Ag₂Ti₂RbKCl₁₂ (#40) / ML-r²SCAN+rVV10 shifted to the HSE06 gap / estimated absorption edge offset above Eg: 0.074 eV
Mo₆Ti₃Ca₁₀O₂₈ (#9) / ML-r²SCAN+U shifted to the HSE06 gap / estimated absorption edge offset above Eg: 0.175 eV
InBa₂O₃H (#2) / ML-r²SCAN shifted to the HSE06 gap / estimated absorption edge offset above Eg: 0.261 eV
Fr3Pu2Cl9 (C222) / ML-r²SCAN+rVV10 shifted to the HSE06 gap / estimated absorption edge offset above Eg: 0.468 eV